Within ML-r2SCAN with HSE06 band edges, LaSn3 on ZnS(001) (remark: this method failed a lab check) is found to have an electron barrier of 1.0 eV.

Within ML-r2SCAN with HSE06 band edges, ScNiSi/β-Ga₂O₃(100) (remark: this method failed a lab check) is found to have an electron barrier of 0.1 eV.

YB2 on InAlP2(110) was studied in ML-r2SCAN with HSE06 band edges (remark: this method failed a lab check), where its electron barrier equals 1.0 eV.

CrSi/Si(110), with interfacial In was studied in ML-r2SCAN with HSE06 band edges (remark: this method failed a lab check), where its electron barrier equals 0.5 eV.

Within ML-r2SCAN with HSE06 band edges, Mo₂B/Si(100), with interfacial N (remark: this method failed a lab check) is found to have an electron barrier of 0.5 eV.

Within ML-r2SCAN with HSE06 band edges, Zr₂Pd/Si(110) (remark: this method failed a lab check) is found to have an electron barrier of 0.3 eV.

Within ML-r2SCAN with HSE06 band edges, NiSb₂/InAlAs₂(001) (remark: this method failed a lab check) is found to have an electron barrier of 0.7 eV.

MgGa₂/GaN(0001) was studied in ML-r2SCAN with HSE06 band edges (remark: this method failed a lab check), where its electron barrier equals 1.2 eV.

Within ML-r2SCAN with HSE06 band edges, YCu₂/GaSb(100) (remark: this method failed a lab check) is found to have an electron barrier of 0.1 eV.

Within ML-r2SCAN with HSE06 band edges, HfC/CdS(101̄0) (remark: this method failed a lab check) is found to have an electron barrier of 0.1 eV.

TaRh₃/ZnS(110) was studied in ML-r2SCAN with HSE06 band edges (remark: this method failed a lab check), where its electron barrier equals 1.3 eV.

TaRu/Ge(110) was studied in ML-r2SCAN with HSE06 band edges (remark: this method failed a lab check), where its electron barrier equals 0.6 eV.